Surrogate-model predictions

Calculations on W on Hf's site next to interstitial Li in monoclinic HfO2 in P21/c with ML-estimated HSE06 (remark: shallow levels aren't counted) yield a donor level (0/+1) below Ec of 1.18 eV. With surrogate HSE06, we obtain for S on Si's site next to interstitial Li in diamond cubic Si in Fd-3m (remark: shallow levels aren't counted) a double donor level (+1/+2) below Ec of 1.08 eV. With ML-predicted HSE06, we obtain for a Ga–Hf defect pair (Gaᵢ–Hf(Ga)) in GaN (remark: shallow levels aren't counted) a transition level (0/+2) below Ec of 0.37 eV. Calculations on a Na–Y defect pair (Naᵢ–Y(Ti)) in anatase TiO₂ with surrogate HSE06 (remark: shallow levels aren't counted) yield a double donor level (+1/+2) below Ec of 2.8 eV.